According to ML-r2SCAN on a learned potential's paths, Ba<sub>i</sub> migration in tetragonal ordered Ca<sub>0.75</sub>Ba<sub>0.25</sub>S (space group I-42m) (ion charge: 2, path: the easiest) has a diffusion energy barrier of 0.72 eV.
According to ML-r2SCAN+rVV10 on a learned potential's paths, Cd<sub>i</sub> migration in cubic ordered Zn<sub>0.125</sub>Cd<sub>0.875</sub>Te (space group F-43m) (ion charge: 2, path: the easiest) has a diffusion energy barrier of 0.55 eV.